Predictions of a model fitted to DFT

SrPtAg4 [P-6m2] by ML-DFT-r2SCAN → absorptive part of the interband relative permittivity at 3 eV 6.3
RuZn9Ta2 [P3m1] by ML-DFT-r2SCAN → absorptive part of the interband relative permittivity at 3 eV 18
Y2Mn17Si2IrPdC5 [P4/mmm] by ML-DFT-r2SCAN → absorptive part of the interband relative permittivity at 3 eV 14
Cr5Sc2B2As [P4/mbm] by ML-DFT-r2SCAN → absorptive part of the interband relative permittivity at 3 eV 17
HfMoB [Fmmm] by ML-DFT-r2SCAN → absorptive part of the interband relative permittivity at 3 eV 18
AuCuLa2 [Pmc21] by ML-DFT-r2SCAN → absorptive part of the interband relative permittivity at 3 eV 8
Y2HfZrAs4 [P2/m] by ML-DFT-r2SCAN → absorptive part of the interband relative permittivity at 3 eV 10
ZnGa7 [Fm-3m] by ML-DFT-r2SCAN → absorptive part of the interband relative permittivity at 3 eV 4.6